crystal  functional  remark  result
GeSn (Sn fraction 0.03125)/InGaAs (In fraction 0.0625) interface grown on GaAs(001)  ML-HSE06+SOC  this method failed a lab check  conduction band offset of In0.0625Ga0.9375As with respect to Ge0.96875Sn0.03125 -0.03 eV
InGaP (In fraction 0.3125)/Ge interface grown on Si0.25Ge0.75(001)  ML-HSE06+SOC  this method failed a lab check  conduction band offset of Ge with respect to In0.3125Ga0.6875P -0.21 eV
InGaAs (In fraction 0.9375)/In0.9375Ga0.0625As0.125P0.875 interface grown on InP(110)  ML-HSE06+SOC  this method failed a lab check  conduction band offset of In0.9375Ga0.0625As0.125P0.875 with respect to In0.9375Ga0.0625As 0.34 eV
In0.875Ga0.125As/In0.25Ga0.75As on GaAs(001)  ML-HSE06+SOC  this method failed a lab check  conduction band offset of In0.25Ga0.75As with respect to In0.875Ga0.125As 0.34 eV
AlGaSb (Al fraction 0.25)/AlAs interface grown on AlP0.375Sb0.625(001)  ML-HSE06+SOC  this method failed a lab check  conduction band offset of AlAs with respect to Al0.25Ga0.75Sb -0.36 eV
MgSSe (Se fraction 0.1875)/SiGe (Ge fraction 0.625) interface grown on Ge(001)  ML-HSE06+SOC  this method failed a lab check  conduction band offset of Si0.375Ge0.625 with respect to MgS0.8125Se0.1875 -0.46 eV
Si0.15625Ge0.84375/Si0.5Ge0.5 on Si0.63Ge0.37(110)  ML-HSE06+SOC  this method failed a lab check  conduction band offset of Si0.5Ge0.5 with respect to Si0.15625Ge0.84375 -0.08 eV
Hg0.375Zn0.625S0.625Se0.375/Si interface grown on Si0.5Ge0.5(110)  ML-HSE06+SOC  this method failed a lab check  conduction band offset of Si with respect to Hg0.375Zn0.625S0.625Se0.375 0.31 eV